Surrogate-model predictions

| Compound | Theory | Work of separation (WoS) [J/m2] |
|---|---|---|
| NbAs(001)/MoN(10-10) | ML-r²SCAN+rVV10 | 3.7 |
| Fm-3m ZrO2(110) on Pnma ScAlO3(100) | ML-r²SCAN+rVV10 | 2.4 |